Estimates, from a fitted model

Columns: ML-estimated mean atomic volume [Å³]; ML-estimated hardness [gigapascals]; ML-estimated shear modulus [GPa]; ML-estimated thermal conductivity [W/(m K)]
Ca$_2$Sn$_3$Pt: 24.8 3.53 31.4 14.3
NaNdMgWO$_6$: 11.87 7.6 70 2.39
RbCaAlF$_6$ (Fd-3m, #227): 14.79 2.71 29.2 2.19
NaVH$_7$Cu$_5$Br$_3$O$_4$: 13.44 2.37 14.6 1.38
K$_2$PdS$_2$O$_8$Br$_4$ (P2$_1$/c, #14): 20.7 1.45 7.1 1.20
K$_4$B$_9$S$_9$: 20.4 2.66 14.5 3.95
V$_2$CdPH$_5$O$_4$: 10.09 3.85 29.9 1.74
VSiNi2: 11.58 5.9 57 12.0